Machine-learning estimates, not calculations

With ML-hybrid DFT (HSE06), we obtain for the Be–Sr complex (BeAl–SrAl) in aluminum nitride (AlN) a binding energy Eb for EF at the CBM (energy released on pairing) of -0.2 eV.
With ML-predicted hybrid DFT (HSE06), we obtain for the vacancy–N complex (V_O–N_i) in monoclinic hafnia a binding energy Eb for (V_O-N_i)³⁺ from V_O²⁺ + N_i¹⁺ (energy released on pairing) of 0.49 eV.
Calculations on the B–B complex (BGa–BGa) in gallium(III) nitride (GaN) with ML-estimated hybrid DFT (HSE06) yield a binding energy Eb for (B_Ga-B_Ga)¹⁺ from B_Ga⁰ + B_Ga¹⁺ (energy released on pairing) of 0.51 eV.
With estimated hybrid DFT (HSE06), we obtain for the Mo–Ta complex (MoGa–TaGa) in β-gallium(III) oxide [C2/m, no. 12] a binding energy Eb for EF at the CBM (energy released on pairing) of 0.21 eV.